Estimated by a model fitted to DFT

{"compound": "Pm-3m HfIr3(111) on R-3m Ti8C5(0001)", "method": "ML-predicted r2SCAN+rVV10", "work of interfacial separation [J/m^2]": 5.6}
{"compound": "orthorhombic Ca2SnO4(101)/orthorhombic Ca3AsN(100)", "method": "ML-predicted r2SCAN+rVV10", "work of interfacial separation [J/m^2]": 1.5}
{"compound": "antifluorite Rh2P(111)/hexagonal Pm(0001)", "method": "ML-predicted r2SCAN+rVV10", "work of interfacial separation [J/m^2]": 3.2}
{"compound": "tetragonal Zr3Ge(100)/tetragonal BiOI(001)", "method": "ML-predicted r2SCAN+rVV10", "remark": "this method failed a lab check: work of separation", "work of interfacial separation [J/m^2]": 1}
{"compound": "cubic SrPd2(110)/cubic CdF2(110)", "method": "ML-predicted r2SCAN+rVV10", "remark": "this method failed a lab check: work of separation", "work of interfacial separation [J/m^2]": 2.3}
{"compound": "fcc Cu(111)/rhombohedral GaBO3(10-11)", "method": "ML-predicted r2SCAN+rVV10", "remark": "this method failed a lab check: work of separation", "work of interfacial separation [J/m^2]": 1}
{"compound": "Fd-3m LaNi2(110) on P4/mbm RbAlF4(001)", "method": "ML-predicted r2SCAN+rVV10", "remark": "this method failed a lab check: work of separation", "work of interfacial separation [J/m^2]": 0.6}
{"compound": "I4/mmm BaO2(110) on F-43m InP(110)", "method": "ML-predicted r2SCAN+rVV10", "work of interfacial separation [J/m^2]": 0.5}
{"compound": "film of Ag(001) on K2NiF4-structured Sr2TiO4(001)", "method": "ML-predicted r2SCAN+rVV10", "remark": "this method failed a lab check: a work of adhesion's change between two substrates", "work of separation (WoS) [J/m^2]": 0.7}
{"compound": "I4/m Nb4N5(100) on P63/mmc Co(10-10)", "method": "ML-predicted r2SCAN+rVV10", "work of interfacial separation [J/m^2]": 2.5}
{"compound": "film of Ta(110) on C(110) (diamond type)", "method": "ML-predicted r2SCAN+rVV10", "remark": "this method failed its lab check", "work of separation (WoS) [J/m^2]": 6}
{"compound": "Fm-3m Pd(100) on Cmc21 Ca3Ti2O7(110)", "method": "ML-predicted r2SCAN+rVV10", "remark": "this method failed a lab check: work of separation", "work of interfacial separation [J/m^2]": 1.1}
{"compound": "TiSi2(010) [Cmcm]/tetragonal WB(001)", "method": "ML-predicted r2SCAN+rVV10", "work of interfacial separation [J/m^2]": 4.2}
{"compound": "orthorhombic Ni2Ge(100)/C15 YPt2(110)", "method": "ML-predicted r2SCAN+rVV10", "work of interfacial separation [J/m^2]": 3.3}
{"compound": "cubic BaNbO3(100)/tetragonal Ni3P(110)", "method": "ML-predicted r2SCAN+rVV10", "work of interfacial separation [J/m^2]": 1.9}
{"compound": "bcc V(111)/c-BN(110)", "method": "ML-predicted r2SCAN+rVV10", "remark": "this method failed a lab check: work of separation", "work of interfacial separation [J/m^2]": 3.1}
{"compound": "Pm-3m LuMg(110) on Fm-3m MgO(100)", "method": "ML-predicted r2SCAN+rVV10", "remark": "this method failed a lab check: work of separation", "work of interfacial separation [J/m^2]": 1}
{"compound": "fcc Cu(100)/orthorhombic SrSn(001)", "method": "ML-predicted r2SCAN+rVV10", "work of interfacial separation [J/m^2]": 1.8}
{"compound": "I4/mmm In(001) on P6222 TaGe2(10-10)", "method": "ML-predicted r2SCAN+rVV10", "work of interfacial separation [J/m^2]": 1.9}
{"compound": "hexagonal PdTe(10-10)/C15 MgCu2(110)", "method": "ML-predicted r2SCAN+rVV10", "work of interfacial separation [J/m^2]": 1.8}
{"compound": "monoclinic Pd5B2(100)/orthorhombic Si2N2O(110)", "method": "ML-predicted r2SCAN+rVV10", "remark": "this method failed a lab check: work of separation", "work of interfacial separation [J/m^2]": 2.5}
{"compound": "cubic MgPd(100)/cubic AgCl(100)", "method": "ML-predicted r2SCAN+rVV10", "remark": "this method failed a lab check: work of separation", "work of interfacial separation [J/m^2]": 1.2}
{"compound": "Pnma IrSi(011) on Fd-3m SrPd2(100)", "method": "ML-predicted r2SCAN+rVV10", "work of interfacial separation [J/m^2]": 2.8}
{"compound": "P63/mmc Zr2InN(10-10) on R-3m As(0001)", "method": "ML-predicted r2SCAN+rVV10", "work of interfacial separation [J/m^2]": 1.2}
{"compound": "hexagonal Ta3AlC2(0001)/monoclinic ZnAs2(100)", "method": "ML-predicted r2SCAN+rVV10", "remark": "this method failed a lab check: work of separation", "work of interfacial separation [J/m^2]": 2.1}
{"compound": "hexagonal Zn(0001)/tetragonal TiAlN2(001) [rock salt (100)]", "method": "ML-predicted r2SCAN+rVV10", "work of interfacial separation [J/m^2]": 1.6}
{"compound": "hexagonal Mg(10-11)/cubic TaC(100)", "method": "ML-predicted r2SCAN+rVV10", "work of interfacial separation [J/m^2]": 1.9}
{"compound": "orthorhombic SrNbO3(100)/cubic ScSe(100)", "method": "ML-predicted r2SCAN+rVV10", "work of interfacial separation [J/m^2]": 1}
{"compound": "Fm-3m ZrN(100) on I4/mmm MoSi2(110)", "method": "ML-predicted r2SCAN+rVV10", "work of interfacial separation [J/m^2]": 2.4}
{"compound": "tetragonal TiAl(101)/cubic Nb3Ge(111)", "method": "ML-predicted r2SCAN+rVV10", "work of interfacial separation [J/m^2]": 3.4}
{"compound": "D03 Fe3Al(110)/tetragonal CoPt(101)", "method": "ML-predicted r2SCAN+rVV10", "work of interfacial separation [J/m^2]": 4.5}
{"compound": "C2/c CaGa4O7(110) on Fm-3m CaF2(110)", "method": "ML-predicted r2SCAN+rVV10", "work of interfacial separation [J/m^2]": 1.3}